non-crystalline La0.22Ge0.3As0.48 by ML-r2SCAN with HSE06's shift (remark: a learned potential made the glass; this method failed a lab check) → estimated E_g (Tauc) 1.29 eV
non-crystalline Ge0.21Si0.16Te0.4Se0.23 by ML-r2SCAN with HSE06's shift (remark: a learned potential made the glass; this method failed a lab check) → estimated E_g (Tauc) 0.92 eV